# Neural-network predictions for materials that may not exist (not simulated directly)

1. wurtzite-type BeO(10−10) covered by Au(111): ML-r2SCAN+rVV10 with HSE06 band edges electron barrier 5.92 eV
2. β-(Al0.75Ga0.25)2O3/β-Ga2O3, (010) orientation, at the in-plane lattice constant of β-Ga2O3: an ML model of a dielectric-dependent hybrid + spin-orbit coupling (remark: this method failed a lab check) hole barrier from the first layer into the second -0.12 eV
3. amorphous Si0.71Te0.29OxNy (N/(N+O) = 0.41): ML-r2SCAN+rVV10 (remark: a learned potential made the glass) density 3.64 g/cm³
4. interface between CoCu and amorphous ZrO2: ML-r²SCAN (remark: a learned potential made the glass) unrelaxed work of separation 1.33 J/m²